Surrogate-model predictions

P63mc GaN(10-10) on P63/mmc Na3Sb(0001)
functional: ML-predicted r²SCAN+rVV10
work per unit area to separate the interface into two free surfaces: 0.9 J/m²

Im-3m Nb(110) on R-3m CaCN2(01-12)
functional: ML-predicted r²SCAN+rVV10
remark: this method failed a lab check: work of separation
work per unit area to separate the interface into two free surfaces: 1.1 J/m²